Compound & Space group & Functional & Remark & Result \\
\hline
Ga$_{3}$InSc$_{4}$ & Pmm2 & ML-r2SCAN & - & ΔE$_{f}$ -0.62 eV per atom \\
1L-SnS$_{2}$ contacted by TaC (100) & - & ML-r2SCAN+rVV10 with HSE06 band edges & this method failed a lab check & n-type Schottky barrier 0.14 eV \\
film of WRe on a-Al$_{2}$O$_{3}$ & - & ML-r2SCAN & a learned potential made the glass; this method failed a lab check & effective work function 4.15 eV \\
β-Al$_{0.25}$In$_{0.5}$Ga$_{1.25}$O$_{3}$/β-Ga$_{1.75}$In$_{0.25}$O$_{3}$ heterojunction on a (010) β-Ga$_{2}$O$_{3}$ substrate & - & an ML model of a dielectric-dependent hybrid+SOC & this method failed a lab check & valence band lineup (first layer measured from the second layer) 0.18 eV \\
C$_{15}$H$_{9}$I$_{2}$N & P$\bar{1}$ & ML-r2SCAN & - & CBM effective mass 4.7 mₑ \\
a-Zr$_{0.6}$P$_{0.4}$O$_{2.2}$/Ge gate stack & - & ML-r2SCAN with hybrid band edges & a learned potential made the glass; this method failed a lab check & conduction band offset (insulator minus the semiconductor) 2.93 eV \\
CsTlF4 & Pbcm & ML-HSE06 & - & electronic contribution to the dielectric constant 2.38 \\
a-Ti$_{2}$Y$_{2}$O$_{7}$/GaN gate stack & - & ML-r2SCAN with hybrid band edges & a learned potential made the glass; this method failed a lab check & conduction band offset (insulator minus the semiconductor) 1.06 eV \\